Estimated by a model fitted to DFT

Formula; Case; Functional; Association energy (positive means attraction) for Fermi level at the conduction band minimum [eV]
ferroelectric orthorhombic HfO2; carbon-lithium pair (C(Hf)–Li(Hf)); surrogate hybrid DFT (HSE06); -1.4